Values estimated by a neural network for known or invented materials:

ML-r²SCAN+rVV10 run on Sc31Al5Ge7Te22 [F-43m] finished: unscreened plasma frequency = 1.4 eV
ML-r²SCAN+rVV10 run on bilayer SnP2S6 (remark: this method failed a lab check) finished: separation work = 0.25 J/m2